Properties predicted by machine learning for known or invented materials (not simulated directly).

Compound & Method & Remark & Static dielectric constant \\
\hline
melt-quenched amorphous Sn0.96Y0.04O1.98 & ML-r2SCAN & a learned potential made the glass & 14.8 \\